# Machine-learning estimates for materials that may not exist

ML-r²SCAN run on La2ZrPt2 [P4/mbm, #127] finished: R_min at the reflectivity dip = 41 %